Compound, Space group, System, Functional, Result
W2FeLa6O13Cl5, P-1, (1 -1 0) surface plane, an ML model of the study of adsorption in HSE06+D4 (starting from r2SCAN+rVV10's structures), hydrogen adsorption energy E_ads at the HSE06-D4 level -0.2 eV
ScHfZr2N4, R-3m, (10-14) surface, ML-RPBE, E_ads of OH (RPBE) -1.4 eV
Ca3AgCs, I4mm, (0 0 1) surface plane, an ML model of the study of adsorption in HSE06 (starting from r2SCAN+rVV10's structures), HSE06-calculated hydrogen adsorption energy ΔE_H -0.4 eV
Zn2AsN3, Imm2, (0 1 0) surface plane, an ML model of the study of adsorption in HSE06+D4 (starting from r2SCAN's structures), ΔE_ads(OH) at the HSE06-D4 level 1.0 eV
ZnPdSr2, R3m, (11-20) surface plane, ML-r²SCAN, energy of adsorption of OH (r²SCAN meta-GGA) -2.2 eV
Co7Fe5Mg2, Pba2, (0 0 1) surface plane, ML-r²SCAN, O adsorption energy (r2SCAN) -1.2 eV
Ir3Ru2Tc, C2/m, (1 1 0) surface plane, ML-RPBE, O adsorption energy (RPBE) -0.2 eV
ReSc2B6, Pbam, (0 1 0) surface plane, ML-RPBE, N adsorption energy (RPBE) -1.5 eV
MnWNbTa, P4mm, (0 0 1) surface plane, an ML model of the study of adsorption in HSE06+D4 (starting from r2SCAN+rVV10's structures), ΔE_ads(CO) at the HSE06-D4 level -3.2 eV
Rh4Ge3Te5, P2_1, (1 0 0) surface plane, an ML model of the study of adsorption in HSE06 (starting from r2SCAN's structures), HSE06-calculated hydrogen adsorption energy ΔE_H -0.3 eV
Ge3PtWSe4S3, P3, (10-11) surface plane, ML-RPBE, H adsorption energy (RPBE) -0.3 eV
Al5As3Se3, Pmm2, (1 1 0) surface plane, an ML model of the study of adsorption in HSE06+D4 (starting from r2SCAN+rVV10's structures), oxygen adsorption energy E_ads at the HSE06-D4 level -0.3 eV